SrYTiN$_3$ (No. 15) / ML-r2SCAN / hole polaron binding energy: 106 meV
Hf$_3$Ni$_7$As$_4$ (No. 12) / ML-r2SCAN / maximum sphere-projected spin moment: 0.27 μ_B
Ag$_3$Ge$_2$S$_3$P$_6$ (No. 217) / ML-r2SCAN / vibrational Helmholtz free energy at 100 K: 36.7 meV/atom
Ca$_3$HfGa$_3$ (No. 38) / ML-r2SCAN / spectral width of the hyperbolic regime: 0.000 eV
Y$_2$Ir$_2$Mg (No. 15) / ML-r2SCAN / interband ε$_2$ at 0.5 eV: 51
amorphous Hf$_{0.89}$Mg$_{0.11}$O$_{1.89}$ / ML-r2SCAN with HSE06's shift (remark: a learned potential made the glass; this method failed a lab check) / index of refraction at 633 nm: 2.067
Bi2Se2Te (R3m) / ML-HSE06 / estimated E$_g$^dir: 0.93 eV
GeVTe$_3$ (No. 148) / ML-r2SCAN+rVV10 / real part of the dielectric function at 633 nm: 11.4
CaEr$_4$Ge$_{12}$Ir$_3$Pd (No. 74) / ML-r2SCAN / solar absorptance at zero transmittance: 45.6 %
NaHgF$_6$ (No. 2) / ML-r2SCAN / formation energy per atom including spin-orbit coupling: -1.51 eV/atom
Cs$_2$KBP$_2$ (No. 15) / ML-r2SCAN+rVV10 / estimated E$_g$^dir: 2.09 eV
Tb$_5$SbTe$_5$ (No. 12) / ML-r2SCAN+rVV10 / elastic tensor component C$_{12}$: 14 GPa
Ga$_{15}$Cr (No. 187), neutral vacant Cr site (VCr), Cr-rich conditions / ML-r2SCAN / unrelaxed E$_{form}$: 0.82 eV
Hf2FeAuBi2 (I-42d) / ML-r2SCAN / vibrational Helmholtz free energy at 1000 K: -478 meV/atom
Gd$_3$MnO$_5$N (No. 36) / ML-HSE06 / magnetic energy difference ΔE = E$_{other}$ − E$_{FM}$ (lowest-energy other order): -10 meV per magnetic atom
LiMg$_6$InO$_8$ (No. 123), absolute temperature 300 K / ML-r2SCAN / upper cut-off frequency enclosing 90% of the integrated spectral thermal conductivity κ(ω): 297 cm-1